Calculated results with some random noise added

At the approximate HSE06 level, the V_Al-V_O complex in α-Al2O3 (R-3c) (remark: the host may rearrange around v_Al–v_O(-3); v_Al can rearrange into a lower defect) shows a binding energy of the complex formed via v_Al(-3) + v_O(0) → v_Al–v_O(-3) of 0.14 eV. At the approximate HSE06 level, a complex of a tin atom occupying a silicon site and a vacant silicon site in alpha-quartz SiO2 (remark: Sn_Si–v_Si(0) may not be converged; Sn_Si–v_Si can rearrange into a lower defect) shows a complex binding energy, Sn_Si(0) + v_Si(0) → Sn_Si–v_Si(0) of 1.52 eV.